# Properties predicted by machine learning for materials that may not exist (not calculations)

1. K3NbCu3Ru3S2O17 (space group Pnma): ML-r2SCAN + spin-orbit coupling magnitude of the conduction-band spin splitting 0 meV
2. Cs2GeI6 (space group Fm-3m): ML-r2SCAN + spin-orbit coupling magnitude of the conduction-band spin splitting 0 meV